Estimates for ideal, clean interfaces

Q: What does estimated r2SCAN+rVV10 give for the Pnma SrNbO₃ (010)/Pm3̄m BaZrO₃ (110) interface (remark: this method failed a lab check: work of separation)?
A: The work per unit area to separate the interface into two free surfaces is 1.69 J/m2.

Q: What does estimated r2SCAN+rVV10 give for C2/m CuAl(001) on Pm-3m VTc(100)?
A: The work per unit area to separate the interface into two free surfaces is 4 J/m2.

Task: estimate the estimated r2SCAN+rVV10 result for the P4/mmm FePt (001)/Pm3̄m TmMg (100) interface.
Answer: work per unit area to separate the interface into two free surfaces 3.99 J/m2

Task: estimate the estimated r2SCAN+rVV10 result for Pt(111) on Ta-ended Ta2B(001) (CuAl2 structure) (remark: this method has passed no lab check, and failed one on pairs that react).
Answer: reversible work per unit area to separate the interface into two free surfaces 6.01 J/m2